Output of a DFT surrogate for materials that may not exist (not calculations):

ML-r2SCAN+rVV10 with HSE06 band edges run on AgVO3·H2O (Pnma), Se on O's site, in the growth that favours it most (remark: further charges may be stable) finished: formation energy with Fermi level in mid gap = 2.01 eV